Estimated by a model fitted to DFT

Task: estimate the surrogate r²SCAN+rVV10 result for a film of Tb (10-10) (P6<sub>3</sub>/mmc) on Mg (0001) (P6<sub>3</sub>/mmc).
Answer: ideal work of separation (W<sub>sep</sub>) 1.73 J/m2

Task: estimate the surrogate r²SCAN+rVV10 result for P-3m1 Tm2O2S(0001) on P-6m2 GaSe(0001).
Answer: ideal work of separation (W<sub>sep</sub>) 0.46 J/m2

Q: What does surrogate r²SCAN+rVV10 give for Fm-3m Ca(111) on Cmcm TiSi2(021)?
A: The ideal work of separation (W<sub>sep</sub>) is 2.28 J/m2.

Q: What does surrogate r²SCAN+rVV10 give for a film of LaGa<sub>2</sub> (0001) (P6/mmm) on AlTi<sub>4</sub>N<sub>3</sub> (0001) (P6<sub>3</sub>/mmc)?
A: The ideal work of separation (W<sub>sep</sub>) is 3.57 J/m2.

Task: estimate the surrogate r²SCAN+rVV10 result for Im-3m W(111) on Pm-3m ScAl3(111).
Answer: ideal work of separation (W<sub>sep</sub>) 3.73 J/m2

Task: estimate the surrogate r²SCAN+rVV10 result for Fm-3m Ac(111) on P-3m1 MgO2H2(0001) (remark: this method failed a lab check: work of separation).
Answer: ideal work of separation (W<sub>sep</sub>) 0.4 J/m2

Task: estimate the surrogate r²SCAN+rVV10 result for P63/mcm Y5Ge3(0001) on R-3m Sb2Te2Se(0001) (remark: this method failed a lab check: work of separation).
Answer: ideal work of separation (W<sub>sep</sub>) 2.15 J/m2

Q: What does surrogate r²SCAN+rVV10 give for a film of MoB<sub>2</sub> (10-11) (R-3m) on PtSi (100) (Pnma)?
A: The ideal work of separation (W<sub>sep</sub>) is 3.76 J/m2.

Q: What does surrogate r²SCAN+rVV10 give for a film of PrH<sub>2</sub> (111) (Fm-3m) on W (111) (Pm-3n)?
A: The ideal work of separation (W<sub>sep</sub>) is 3.23 J/m2.

Q: What does surrogate r²SCAN+rVV10 give for P63/mmc Ta2AlC(0001) on P63mc GaN(0001)A (remark: this method failed a lab check: work of separation)?
A: The ideal work of separation (W<sub>sep</sub>) is 4.81 J/m2.

Q: What does surrogate r²SCAN+rVV10 give for a film of YbHg (100) (Pm-3m) on BaGeO<sub>3</sub> (001) (P2<sub>1</sub>2<sub>1</sub>2<sub>1</sub>) (remark: this method failed a lab check: work of separation)?
A: The ideal work of separation (W<sub>sep</sub>) is 0.98 J/m2.

Q: What does surrogate r²SCAN+rVV10 give for a film of Cu<sub>3</sub>Sn (021) (Pmmn) on Ca<sub>2</sub>AsI (0001) (R-3m) (remark: this method failed a lab check: work of separation)?
A: The ideal work of separation (W<sub>sep</sub>) is 0.28 J/m2.

Q: What does surrogate r²SCAN+rVV10 give for a film of SrSn<sub>2</sub>As<sub>2</sub> (0001) (R-3m) on ZrSiSe (001) (P4/nmm)?
A: The ideal work of separation (W<sub>sep</sub>) is 0.4 J/m2.

Q: What does surrogate r²SCAN+rVV10 give for a film of BN (0001) (P6<sub>3</sub>/mmc) on RuAl<sub>2</sub> (111) (Fddd)?
A: The ideal work of separation (W<sub>sep</sub>) is 0.37 J/m2.

Task: estimate the surrogate r²SCAN+rVV10 result for a film of Zr<sub>3</sub>Si (100) (P4<sub>2</sub>/n) on SrTiO<sub>3</sub> (100) (Pm-3m) (remark: this method failed a lab check: work of separation).
Answer: ideal work of separation (W<sub>sep</sub>) 2.85 J/m2

Q: What does surrogate r²SCAN+rVV10 give for a film of LaTe (100) (Fm-3m) on In (001) (I4/mmm)?
A: The ideal work of separation (W<sub>sep</sub>) is 1.27 J/m2.

Q: What does surrogate r²SCAN+rVV10 give for R-3m MgB9N(0001) on C2/c Nb2O5(100)?
A: The ideal work of separation (W<sub>sep</sub>) is 1.76 J/m2.

Task: estimate the surrogate r²SCAN+rVV10 result for Fd-3m HfMo2(110) on Fd-3m LuIr2(110).
Answer: ideal work of separation (W<sub>sep</sub>) 6.28 J/m2

Task: estimate the surrogate r²SCAN+rVV10 result for P-3m1 MgCl2(0001) on I41/amd SrCu2O2(101).
Answer: ideal work of separation (W<sub>sep</sub>) 0.31 J/m2

Q: What does surrogate r²SCAN+rVV10 give for a film of RbLuSe<sub>2</sub> (10-14) (R-3m) on SnS (100) (Pnma)?
A: The ideal work of separation (W<sub>sep</sub>) is 0.41 J/m2.

Q: What does surrogate r²SCAN+rVV10 give for a film of Re (10-10) (P6<sub>3</sub>/mmc) on BeO (0001)A (P6<sub>3</sub>mc) (remark: this method failed a lab check: work of separation)?
A: The ideal work of separation (W<sub>sep</sub>) is 2.61 J/m2.

Task: estimate the surrogate r²SCAN+rVV10 result for a film of Be (0001) (P6<sub>3</sub>/mmc) on Cs (100) (Im-3m).
Answer: ideal work of separation (W<sub>sep</sub>) 0.89 J/m2

Q: What does surrogate r²SCAN+rVV10 give for P4/nmm InBi(001) on Fddd TiGe2(111)?
A: The ideal work of separation (W<sub>sep</sub>) is 0.69 J/m2.

Task: estimate the surrogate r²SCAN+rVV10 result for Pm-3m HoRh(110) on Fm-3m ZrN(100).
Answer: ideal work of separation (W<sub>sep</sub>) 2.33 J/m2